amorphous Fe56B24Mg20 by ML-DFT (r2SCAN) (remark: a learned potential made the glass; the modulus is about 15% above a fully relaxed glass's) => modulus of elasticity 130 GPa